Read every value below as a machine-learned estimate of what the stated method would give, not as a calculation or measurement. Some random noise has been added.

The ML-predicted r²SCAN data give the interfacial work of separation (both surfaces relaxed, impurity retained by the one that binds it more strongly) for the Cu (111)-on-molybdite-type MoO₃ (100) interface carrying 4.6 sulfur atoms per square nanometre (remark: not checked against measurements) as about 0.14 J/m².
The solute segregation energy (energy with the dopant at its preferred interface site less that with it in the semiconductor) that ML-predicted r²SCAN assigns to the ZrC/Si (111) heterointerface hosting the indium-on-Si substitution (remark: an idealized interface) is -1.3 eV.
In the ML-predicted HSE description of Mo on Ge's site next to Pd on Ge's site in diamond-cubic Ge (Fd-3m), the binding energy (positive if they attract) (between neutral defects) is about 0.49 eV.
The ML-predicted r²SCAN result for the segregation energy per atom (most stable interface position minus a position inside the semiconductor) of the RhSi (FeSi type)/SiGe (110) interface with the In_Si substitutional defect (remark: an idealized interface) is about -1.2 eV.
Turning to ZrSi₂ (C49) on Ge (110) with substitutional magnesium on the Ge site at the interface (remark: an idealized interface), the ML-predicted r²SCAN energy of segregation (dopant at the optimal interface site minus dopant in the semiconductor) amounts to about -1.61 eV.
With ML-predicted r²SCAN, the work of adhesion (energy per area to part the interface into relaxed surfaces, leaving the impurity where the energy is lower) for the Tl (0001)/C40-type TaSi₂ (101̄1) interface after the addition of 13.5 atoms of titanium per square nanometre (remark: not checked against measurements) is 1.77 J/m².
The ML-predicted HSE data give the association energy (energy cost of separating the pair) for neutral pair from neutral constituents for gold in an interstitial position paired with a nitrogen substitutional on oxygen in Cu2O (cuprous oxide) (Pn-3m) as 0.80 eV.
This section concerns one oxygen atom in an interstitial position at an interface site in the amorphous ErLaO₃/Si (001) stack (remark: an idealized interface; a learned potential made the glass), whose solute segregation energy (energy with the dopant at its preferred interface site less that with it in the semiconductor) in ML-predicted r²SCAN is -1.1 eV.
With ML-predicted HSE, the binding energy of the complex for neutral pair from neutral constituents (positive means attraction) for the W_Ge–W_Ge pair in diamond-cubic Ge (Fd3̄m, no. 227) is 1.5 eV.
The predicted work of separation after relaxation for Rh (111) on lithiophosphate-type Li₃PO₄ (110) with 0.83 ML of zirconium trapped beneath the film (remark: this method failed a lab check: a work of adhesion's change between two substrates), using ML-predicted r2SCAN+rVV10, is 1.0 J/m².
Evaluating the E_bind (neutral defects, positive = bound) for a lithium interstitial paired with titanium at the boron position in h-boron nitride with ML-predicted HSE gives 1.8 eV.
If you need the segregation energy per atom (most stable interface position minus a position inside the semiconductor) for an interstitial chlorine atom at the NiGe/Si (001) interface (remark: an idealized interface), ML-predicted r²SCAN gives about -1.4 eV.
Note that the ML-predicted r²SCAN interface segregation energy (lowest-energy interface site minus semiconductor bulk site) for manganese at an interstitial site placed at the amorphous Nb₂O₅-on-Si (001) interface (remark: an idealized interface; a learned potential made the glass) is -0.38 eV.
With ML-predicted r²SCAN, the segregation energy (energy change on moving the dopant from inside the semiconductor to its most stable interface site) for boron occupying one Si site at the NbPt₂/Si (110) interface (remark: an idealized interface) is -0.6 eV.
Going by ML-predicted HSE, the complex binding energy for neutral defects (energy released on pairing) for a Sb–Al defect pair (Sb_{As}–Al_{i}) in zinc-blende GaAs (F-43m, cubic) should be 0.23 eV.
